A fitted model's guesses for possibly hypothetical materials:

## Sc4P3Se (Pm-3m, No. 221)
ML-r²SCAN results
interband ε2 (1.25 eV): 6.0

## Cs2TaBiO5 (P21/c)
ML-r²SCAN results
refractive index: 1.9